Estimates for ideal, clean interfaces

We ran surrogate r²SCAN+rVV10 on Pm-3m YMg(100) on P21/m MoTe2(001) and found that its interfacial work of separation is 1.75 J/m2.
We ran surrogate r²SCAN+rVV10 on WC(11-20) [P-6m2] on LaFeO3(110) [Pnma] (remark: this method failed a lab check: work of separation) and found that its interfacial work of separation is 2.57 J/m2.
When Ti2N(110) [P42/mnm] on La2O3(0001) [P-3m1] is calculated with surrogate r²SCAN+rVV10 (remark: this method failed a lab check: work of separation), the interfacial work of separation is 2.1 J/m2.
We ran surrogate r²SCAN+rVV10 on CuInS2(101) [I-42d] on Na2Te(111) [Fm-3m] and found that its interfacial work of separation is 0.36 J/m2.
When Pnma GdScO3(100) on Pnma LaCrO3(100) is calculated with surrogate r²SCAN+rVV10, the interfacial work of separation is 3.36 J/m2.
We ran surrogate r²SCAN+rVV10 on PtCoO2(01-12) [R-3m] on CuSe2(101) [Pnnm] and found that its interfacial work of separation is 1.22 J/m2.
When BP(110) [F-43m] on ThNiSn(110) [F-43m] is calculated with surrogate r²SCAN+rVV10, the interfacial work of separation is 2.34 J/m2.
When Fm-3m TiC(100) on P-3m1 BaMg2P2(10-11) is calculated with surrogate r²SCAN+rVV10 (remark: this method failed a lab check: work of separation), the interfacial work of separation is 0.71 J/m2.
We ran surrogate r²SCAN+rVV10 on R-3m KDyS2(10-14) on R-3m RbYS2(10-14) and found that its interfacial work of separation is 1.07 J/m2.
We ran surrogate r²SCAN+rVV10 on DyH2(111) [Fm-3m] on 4H SiC(0001)A (remark: this method failed a lab check: work of separation) and found that its interfacial work of separation is 3.15 J/m2.
When V8N(110) [P42/mnm] on TbHg(110) [Pm-3m] is calculated with surrogate r²SCAN+rVV10, the interfacial work of separation is 3.13 J/m2.
We ran surrogate r²SCAN+rVV10 on Ag(100) [Fm-3m] on YZn(100) [Pm-3m] and found that its interfacial work of separation is 2.36 J/m2.